Approximate values from a learned model for materials that may not exist:

C2Cl10KLa5 in P2_1/c | ML-r²SCAN+rVV10 | predicted band gap Eg: 2.1 eV
Ba4PbCl10 in R-3m | ML-r²SCAN+rVV10 | predicted band gap Eg: 4.7 eV